Every entry in this file is a machine-learned estimate of what the listed functional would return, not a calculated or measured result. Some random noise has been added.

The ML-r2SCAN segregation energy (minimum dopant energy over interface sites minus its energy within the semiconductor) for an interface between La and Ge(111) containing an interstitial Na atom (remark: an idealized interface) is -0.7 eV.
Modelling fluorite CeO2 containing one Y atom in place of a host Ce atom and the W interstitial as nearest neighbours with ML-HSE06, one finds that the binding energy (cost of moving the two defects far apart, all species neutral) is 1.11 eV.
Within ML-r2SCAN+rVV10, the relaxed interfacial work of separation for the Au(111)/Ti-ended Ti2SC(0001) (211 MAX structure) interface after the addition of 6.5 atoms/nm² of S (remark: this method has passed no lab check, and failed one on pairs that react) comes to about 0.58 J/m2.
Property: interfacial segregation energy (energy at the preferred interface site, taking the semiconductor interior as zero); system: the Zr_i defect at the interface of VGe2 on Si(001) (remark: an idealized interface); ML-r2SCAN value: -2.25 eV.
The ML-HSE06 neutral-pair binding energy (positive when the pair is more stable than its separate neutral parts) for Ge with substitutional Co sitting right next to one Mn atom in an interstitial position is 2.20 eV.
Applied to a film of Cu(111) on B-ended CuAl2-type Mo2B(001) with S at an areal density of 4.9 nm^-2 at the interface (remark: not checked against measurements), ML-r2SCAN gives the film-substrate work of separation (including relaxation, with the impurity remaining on the surface where it is more stable) as 1.1 J/m².
We report the ML-HSE06 pair binding energy (energy of the isolated neutral defects minus that of the neutral pair) for the 1NN complex of one Sc atom in an interstitial position with H substituting for Se in zinc-blende ZnSe as 2.4 eV.
What does ML-r2SCAN+rVV10 give for the relaxed separation work (lower of the values for leaving the impurity on the film or on the substrate) of Pb(111) on Nb-ended aluminium diboride-type NbB2(0001) with Zr at 1.14 monolayer coverage trapped beneath the film (remark: this method has passed no lab check, and failed one on pairs that react)? 2.38 J/m2.
We report the ML-r2SCAN work of adhesion (energy per area to part the interface into relaxed surfaces, leaving the impurity where the energy is lower) for the Sb(0001)/TaN-ended ε-TaN-type TaN(11-21) boundary decorated with an amount of Mn equivalent to 1.22 ML (remark: not checked against measurements) as 2.7 J/m².
Evaluating the impurity-modified work of separation for Cu(111) on SiO2(101) (α-cristobalite structure) with F at a coverage of 0.44 ML between them (remark: not checked against measurements) with ML-r2SCAN gives 0.3 J/m2.
With exchange and correlation described by ML-HSE06, the pair dissociation energy (energy needed to split the neutral pair into isolated neutral defects) for H at a site normally held by O next to one Ti atom in an interstitial position in zircon, ZrSiO4 is 1.4 eV.
As for In on a host lattice site placed at the Lu3Si5-on-Ge(111) interface (remark: an idealized interface), the interface segregation energy (referenced to the dopant inside the semiconductor, negative if the best interface site attracts it) with ML-r2SCAN comes out at -1.0 eV.
If ML-HSE06 is used for one Si atom in place of a host O atom next to a single Cl interstitial in TiO2 (I41/amd), the resulting pair stabilization energy (energy saved by combining two neutral defects into a neutral complex) is 3.4 eV.
The entry for the nearest-neighbour pair of Ag at an interstitial site and Ru substituting for Al in rhombohedral LaAlO3 records the ML-HSE06 neutral complex binding energy as about 1.08 eV.
If ML-r2SCAN is used for the Al3Sc(111)-on-rock salt-type HfC(001) interface carrying H impurities at 1.0e15 cm⁻² (remark: not checked against measurements), the resulting work of separation is 1.18 J/m².
The ML-r2SCAN number for the relaxed work of adhesion of La2O3(0001) (A-type sesquioxide structure) coated with Co(0001), with 1/4 ML of C at the boundary (remark: not checked against measurements) is 1.3 J/m2.
If ML-HSE06 is used for the C_i defect next to substitutional Nb in germanium, the resulting binding energy (neutral pair relative to its separate neutral parts, positive if bound) is 2.2 eV.
Applied to Hf on the Si sublattice next to the Cu_i defect in SiGe, ordered as zinc blende (the real alloy is random) (remark: all defects neutral), ML-HSE06 gives the binding energy as 1.97 eV.
